These calculated values have been blurred a little, so none is exact

[approximate hybrid DFT (HSE06)] baddeleyite-type HfO2, tin–zirconium complex (Sn_{Hf}–Zr_{Hf}): binding energy Eb (energy released on pairing) for (Sn_{Hf}-Zr_{Hf})^{×} from Sn_{Hf}^{×} + Zr_{Hf}^{×} = 0.2 eV